Surrogate-model predictions

According to ML-estimated hybrid DFT (HSE06), the Na-In pair (NaGa–InGa) in wurtzite gallium mononitride (remark: shallow levels aren't counted) has an E(1+/0) - E_VBM of 0.11 eV. According to ML-hybrid DFT (HSE06), the S-As pair (SC–AsSi) in 4H-carborundum has a pairing energy (positive = bound) for (As_Si-S_C)••• formed from As_Si• + S_C•• of -1.49 eV. At the surrogate hybrid DFT (HSE06) level, Mo on W's site next to Sr on W's site in 2H-WSe2 in P63/mmc shows a pairing energy (positive = bound) for (Mo_W-Sr_W)′′′ formed from Mo_W× + Sr_W′′′ of -0.11 eV. According to ML-hybrid DFT (HSE06), the Sr-Cu pair (SrGa–CuGa) in beta-gallium sesquioxide in C2/m has a pairing energy (positive = bound) for (Cu_Ga-Sr_Ga)′′′ formed from Cu_Ga′′ + Sr_Ga′ of -0.54 eV. According to ML-estimated hybrid DFT (HSE06), the Cl-Ta pair (Cl_i–Ta_Zr) in baddeleyite (zirconium(IV) oxide) (remark: shallow levels aren't counted) has an E(1+/0) - E_VBM of 3.3 eV. According to ML-predicted hybrid DFT (HSE06), the Ni-Ni pair (Ni_i–Ni_Si) in c-elemental silicon has a pairing energy (positive = bound) for neutral defects of 0.66 eV. At the ML-hybrid DFT (HSE06) level, C on O's site next to interstitial Cu in α-Al2O3 in R-3c shows a pairing energy (positive = bound) for (C_O-Cu_i)′′′ formed from C_O′′ + Cu_i′ of 0.75 eV. At the ML-predicted hybrid DFT (HSE06) level, the Ni-Al pair (Ni_i–Al_Hf) in monoclinic hafnium(IV) oxide shows a pairing energy (positive = bound) for (Al_Hf-Ni_i)× formed from Al_Hf′ + Ni_i• of 1.17 eV.